A machine-learned model estimated all of the following values to approximate the stated functional; they are not calculations or measurements. Some random noise has been added.

With ML-r²SCAN+rVV10, the impurity-modified work of separation for a film of RuAl(110) on Hf-terminated SrHfO₃(101) (orthorhombic perovskite type) with chlorine impurities at 9.8e14 cm⁻² at the interface (remark: this method failed a lab check: a work of adhesion's change between two substrates) is 0.6 J m-2.
What does ML-r²SCAN+rVV10 give for the relaxed separation energy per unit area of a layer of NiAl(110) on a substrate of HfO₂(111) (baddeleyite structure) with 9.6e14 sulfur atoms per square centimetre sandwiched between them (remark: this method failed a lab check: a work of adhesion's change between two substrates)? 0.3 J m-2.
In the ML-r²SCAN+rVV10 description of the interface between Ir(111) and HfO₂(110) (polar orthorhombic hafnia structure) containing chlorine at 12.3 atoms per nm² (remark: this method failed a lab check: a work of adhesion's change between two substrates), the relaxed adhesion energy (work per area to split the interface, minimized over which surface keeps the impurity) is 1.20 J m-2.
Property: work of adhesion (energy per area to part the interface into relaxed surfaces, leaving the impurity where the energy is lower); system: SrMoO₄(001) (scheelite type) coated with Zn(0001), with hydrogen at a dose of 5.7e14 cm^-2 at the boundary (remark: not checked against measurements); ML-r2SCAN meta-GGA value: about 0.1 J m-2.
The ML-r2SCAN meta-GGA value of the work of adhesion (energy per area to part the interface into relaxed surfaces, leaving the impurity where the energy is lower) for an overlayer of Cu(111) on CaO(001) (rock salt type) with oxygen at a coverage of 0.27 ML at the buried interface (remark: not checked against measurements) is 1.01 J m-2.
Within ML-r²SCAN+rVV10, the relaxed interfacial work of separation for Re(0001) on TaN-terminated TaN(112̄1) (ε-TaN structure) with chromium at 14.3 atoms per nm² trapped beneath the film (remark: this method has passed no lab check, and failed one on pairs that react) comes to 5.1 J m-2.
Within ML-r²SCAN+rVV10, the work of separation after relaxation for TiN(001)/NaCl(001) (rock salt type) with an amount of hydrogen equivalent to 0.28 ML between film and substrate (remark: this method failed a lab check: a work of adhesion's change between two substrates) comes to 0.41 J m-2.
For the relaxed work of separation for the Ni(001)/SrO(001) (rock salt type) interface with 3.8e14 chlorine atoms per square centimetre (remark: this method failed a lab check: a work of adhesion's change between two substrates), the ML-r²SCAN+rVV10 value is 0.6 J m-2.
System: the Cu(001)/RuO₂(100) (rutile type) interface after the addition of an amount of fluorine equivalent to 0.54 ML (remark: not checked against measurements); functional: ML-r2SCAN meta-GGA; interfacial work of separation: 1.3 J m-2.
The relaxed separation energy per unit area that ML-r²SCAN+rVV10 assigns to CuAu(101) deposited over carbon at 0.88 monolayer coverage on TaB(111) (CrB type) (remark: this method has passed no lab check, and failed one on pairs that react) is 1.6 J m-2.
Question: For Ti-terminated Ti₅Si₃(0001) (Mn5Si3 type) covered first with 1.11 ML of sulfur and then with Nb(110) (remark: not checked against measurements), what is the impurity-modified work of separation in ML-r2SCAN meta-GGA? Answer: 2.89 J m-2.
ML-r²SCAN+rVV10 | Ta(110)/TiN(110) (rock salt type) with boron at a dose of 1.2e15 cm^-2 between film and substrate (remark: this method has passed no lab check, and failed one on pairs that react) | interfacial work of separation (both surfaces relaxed, impurity retained by the one that binds it more strongly) | 3.75 J m-2
